Predictions of a model fitted to DFT for materials that may not exist (not simulated directly)

Compound  Symmetry  Theory  Density of states at the Fermi energy [per eV per atom]
Fe3PtGa4  Pm  ML-r²SCAN  0.385
AlRh3O6  Cmmm  ML-r²SCAN  0.402